# Neural-network predictions for possibly hypothetical materials

Calculations on non-crystalline Ta0.66Ca0.21Al0.13O2.06 with ML-r2SCAN with HSE06's shift (remark: a learned potential made the glass; this method failed a lab check) yield a predicted Tauc gap energy ET of 4.86 eV.

Calculations on N substituting for S in Ga2SiS (space group I-42d) with ML-r2SCAN with HSE06 band edges (remark: further charges may be stable) yield a (0/−) thermodynamic transition level above the valence band edge of 0.05 eV.

Calculations on Co3Rh2TeSe12 (space group P2/m) with ML-DFT-r2SCAN yield a modulus of rigidity of 39.2 GPa.

Calculations on GaCrSbO6 (space group P42nm) with ML-r2SCAN+U (remark: without LO-TO splitting) yield a highest-frequency Γ mode without LO–TO splitting of 791 1/cm.

Calculations on Bi in dilute solid solution in W (wolfram) (space group Im-3m) with ML-DFT-r2SCAN yield an enthalpy of dissolution of the solute from its elemental form of 3.99 eV.

With ML-DFT-r2SCAN, we obtain for Y3SiN (space group Cmcm) a predicted bandgap of 0.00 eV.

Calculations on amorphous Si47Zr27Hf26 oxynitride with 31% N with ML-r2SCAN+rVV10 (remark: a learned potential made the glass) yield a per-atom formation energy of -2.67 eV/atom.

Calculations on Ca3Hf3TiN7 (space group P1) with ML-DFT-HSE06 yield a predicted bandgap of 0.13 eV.

Calculations on non-crystalline Hf0.7P0.3O2.15 with ML-r2SCAN+rVV10 (remark: a learned potential made the glass) yield a mass density (ρ) of 6.89 g/cm³.

With ML-DFT-HSE06, we obtain for a N interstitial in CsTaWN4 (space group P3) (remark: further charges may be stable) a (+/0) thermodynamic transition level above the valence band edge of 1.23 eV.

With ML-HSE06 + SOC, we obtain for the junction between Zn0.8125Mg0.1875O and Zn0.75Cd0.25O, strained to Mg0.125Zn0.875O (0001) (remark: this method failed a lab check) a conduction band offset Ec(second layer) − Ec(first layer) of -0.81 eV.

With ML-r2SCAN with HSE06 band edges, we obtain for PtTe2 on AlGaAs2(110) (remark: this method failed a lab check) a ΦBn of 1.02 eV.

With ML-r2SCAN+rVV10, we obtain for non-crystalline aluminum hafnium boron oxynitride (Al0.63Hf0.21B0.16O0.494N0.741) (remark: a learned potential made the glass) a Young modulus of 176 GPa.

Calculations on AgPSe3 (space group C2/m) with ML-DFT-r2SCAN yield a predicted bandgap of 0.80 eV.

Calculations on amorphous Cu48Sn20In20Zn12 oxide with ML-r2SCAN+rVV10 (remark: a learned potential made the glass) yield a per-atom formation energy of -1.54 eV/atom.

Calculations on RhO2 on a 6H-SiC (0001) substrate with ML-r2SCAN with HSE06 band edges (remark: this method failed a lab check) yield a ΦBn of 1.62 eV.

With ML-DFT-r2SCAN, we obtain for TiAl2 (space group I41/amd) an electron-phonon resistivity at 300 K of 17.4 μΩ cm.

Calculations on a Pm-3m ScPt (110) contact on P-4m2 Si3Ge (112) [diamond structure (110)] with ML-r2SCAN+rVV10 with HSE06 band edges (remark: this method failed a lab check) yield a ΦBn of 0.37 eV.

With ML-r2SCAN+rVV10, we obtain for Fddd TiSi2 (001)/Pnma MoO3 (100) (remark: this method failed a lab check) an ideal work of separation of 1.86 J m-2.

Calculations on a Fm-3m NdSe (100) contact on Ia-3 Sc2O3 (110) with ML-r2SCAN+rVV10 with HSE06 band edges (remark: this method failed a lab check; 4f levels left out) yield a ΦBn of 1.01 eV.

Calculations on non-crystalline zirconium yttrium oxynitride (Zr0.51Y0.49O1.457N0.199) with ML-r2SCAN+rVV10 (remark: a learned potential made the glass) yield a per-atom formation energy of -3.49 eV/atom.

With ML-r2SCAN+rVV10, we obtain for GeBe3H9Cl (space group P21/m) an average electron effective mass of 0.95 m₀.

Calculations on a (001)-oriented surface of C7H11NOS (space group P-1) with ML-DFT-r2SCAN yield a VBM depth below vacuum of 5.09 eV.

Calculations on a (101)-oriented surface of RbCrP2Se3S4 (space group C2) with ML-r2SCAN+rVV10 yield a surface energy per unit area of 0.31 J m-2.